Machine-learning estimates, not calculations

YPd$_{3}$ (110) with a TaS$_{2}$ (0001) overlayer; ML-estimated r2SCAN+rVV10; ideal work of separation (W$_{sep}$) 2 J m-2
TlBiS$_{2}$ (0001) with a Zr$_{5}$Si$_{3}$ (0001) overlayer; ML-estimated r2SCAN+rVV10 (remark: this method failed a lab check: work of separation); ideal work of separation (W$_{sep}$) 1.5 J m-2
YIr$_{2}$ (100) with a Ti$_{3}$AlC (110) overlayer; ML-estimated r2SCAN+rVV10; ideal work of separation (W$_{sep}$) 4.5 J m-2
ZrB$_{12}$ (100) with a Ta$_{2}$Se (001) overlayer; ML-estimated r2SCAN+rVV10; ideal work of separation (W$_{sep}$) 0.7 J m-2